Learned estimates of DFT results for real and hypothetical materials:

ML-r²SCAN+rVV10 gives triclinic C10H17N7S2 (P-1) a formation energy of -0.07 eV/atom.